# Machine-learning estimates for known or invented materials (not first-principles results)

CePt8 (space group R-3m) by ML-DFT-r2SCAN → reflectivity for light of wavelength 550 nm 64.0 %
Ti4Ni2S (space group C2/m) by ML-DFT-r2SCAN → reflectivity for light of wavelength 550 nm 50.6 %
La28Mn2Te8AsN21 (space group P1) by ML-DFT-r2SCAN → reflectivity for light of wavelength 550 nm 26.0 %
Pd3ZrMn2 (space group P4/mmm) by ML-DFT-r2SCAN → reflectivity for light of wavelength 550 nm 53.9 %
Ni5InP (space group P4/mmm) by ML-DFT-r2SCAN → reflectivity for light of wavelength 550 nm 57.9 %
Sc21Ge2Pd7Pt2 (space group P-3m1) by ML-DFT-r2SCAN → reflectivity for light of wavelength 550 nm 48.2 %
YNi5B2 (space group Immm) by ML-DFT-r2SCAN → reflectivity for light of wavelength 550 nm 62.0 %
Ni2InV (space group P4/mmm) by ML-DFT-r2SCAN → reflectivity for light of wavelength 550 nm 54.0 %
Ca2BaSnO (space group P4/mmm) by ML-DFT-r2SCAN → reflectivity for light of wavelength 550 nm 35.6 %
Sr3CuZn2 (space group P4/mmm) by ML-DFT-r2SCAN → reflectivity for light of wavelength 550 nm 51.9 %
SnTe5 (space group P2/m) by ML-DFT-r2SCAN → reflectivity for light of wavelength 550 nm 70.0 %
La2ScMgN (space group P4/mmm) by ML-r²SCAN+rVV10 → reflectivity for light of wavelength 550 nm 53.1 %
YTi4ZnCu7Au (space group Cmcm) by ML-DFT-r2SCAN → reflectivity for light of wavelength 550 nm 49.8 %
CaZr10Pd4Ru8 (space group P4/mmm) by ML-DFT-r2SCAN → reflectivity for light of wavelength 550 nm 47.9 %
SrNi2Ir (space group Pmmn) by ML-DFT-r2SCAN → reflectivity for light of wavelength 550 nm 54.5 %
Pd9AlCa2 (space group P4/mmm) by ML-DFT-r2SCAN → reflectivity for light of wavelength 550 nm 55.9 %